A fitted model's guesses.

When C12H16FeN2O10 (P-1) is calculated with ML-r2SCAN+rVV10 shifted to the HSE06 gap, the direct absorption edge (α = 10 μm⁻¹) is 2.94 eV. When Tl3Al7Se12 (P2_1) is calculated with ML-r2SCAN shifted to the HSE06 gap, the direct absorption edge (α = 10 μm⁻¹) is 3.73 eV. When Ba2BiUS6 (C2/m) is calculated with ML-r2SCAN+rVV10 shifted to the HSE06 gap, the direct absorption edge (α = 10 μm⁻¹) is 2.89 eV. When CaSn3AsOF15 (I-43d) is calculated with ML-r2SCAN shifted to the HSE06 gap, the direct absorption edge (α = 10 μm⁻¹) is 6.32 eV. When Y8Br3N4Cl9 (Cmcm) is calculated with ML-r2SCAN shifted to the HSE06 gap, the direct absorption edge (α = 10 μm⁻¹) is 4.75 eV. When Rb2KCrF6 (I4/m) is calculated with ML-r2SCAN+U shifted to the HSE06 gap, the direct absorption edge (α = 10 μm⁻¹) is 8.79 eV. When Hg6CdAs4Br6 (Pa-3) is calculated with ML-r2SCAN+rVV10 shifted to the HSE06 gap, the direct absorption edge (α = 10 μm⁻¹) is 2.96 eV. When Ta2Ti2In2Hg3O15 (C2/m) is calculated with ML-r2SCAN shifted to the HSE06 gap, the direct absorption edge (α = 10 μm⁻¹) is 4.09 eV. We ran ML-r2SCAN+rVV10 shifted to the HSE06 gap on NbI2 (niobium diiodide) (R3c) and found that its direct absorption edge (α = 10 μm⁻¹) is 1.68 eV. We ran ML-r2SCAN+rVV10 shifted to the HSE06 gap on RbBr (rubidium bromide) (Fm-3m) and found that its direct absorption edge (α = 10 μm⁻¹) is 6.30 eV. We ran ML-r2SCAN shifted to the HSE06 gap on SnSeO4 (P2_1) and found that its direct absorption edge (α = 10 μm⁻¹) is 4.92 eV. When BaCr2O4 (P2_1/c) is calculated with ML-r2SCAN+U shifted to the HSE06 gap, the direct absorption edge (α = 10 μm⁻¹) is 4.46 eV. We ran ML-r2SCAN shifted to the HSE06 gap on La3Si6N11 (P4bm) and found that its direct absorption edge (α = 10 μm⁻¹) is 5.08 eV. We ran ML-r2SCAN+U shifted to the HSE06 gap on Pb2Co3F10 (C2/m) and found that its direct absorption edge (α = 10 μm⁻¹) is 3.80 eV. We ran ML-r2SCAN+rVV10 shifted to the HSE06 gap on TlIrI6 (C2/m) and found that its direct absorption edge (α = 10 μm⁻¹) is 1.85 eV. When Fr2KSn3F12 (P-1) is calculated with ML-r2SCAN+U shifted to the HSE06 gap, the direct absorption edge (α = 10 μm⁻¹) is 5.02 eV. We ran ML-r2SCAN+U shifted to the HSE06 gap on NiGa2O4 (nickel gallate) (Imma) and found that its direct absorption edge (α = 10 μm⁻¹) is 5.09 eV. We ran ML-r2SCAN shifted to the HSE06 gap on CdZnAl4O8 (F-43m) and found that its direct absorption edge (α = 10 μm⁻¹) is 5.99 eV. When Rb2CuHg2PdF12 (Fdd2) is calculated with ML-r2SCAN shifted to the HSE06 gap, the direct absorption edge (α = 10 μm⁻¹) is 4.45 eV. We ran ML-r2SCAN shifted to the HSE06 gap on Mg(OH)Br (Pmn21) and found that its direct absorption edge (α = 10 μm⁻¹) is 6.60 eV. When Ge9H10ClNO5Se (P-1) is calculated with ML-r2SCAN+rVV10 shifted to the HSE06 gap, the direct absorption edge (α = 10 μm⁻¹) is 3.74 eV. We ran ML-r2SCAN+rVV10 shifted to the HSE06 gap on Cs6RbF5 (C2/m) and found that its direct absorption edge (α = 10 μm⁻¹) is 3.09 eV. We ran ML-r2SCAN shifted to the HSE06 gap + SOC on RbPb7Cl3F16 (P6_3mc) and found that its direct absorption edge (α = 10 μm⁻¹) is 5.02 eV. We ran ML-r2SCAN shifted to the HSE06 gap on Ba3CaSn2O6 (P-3m1) and found that its direct absorption edge (α = 10 μm⁻¹) is 3.34 eV.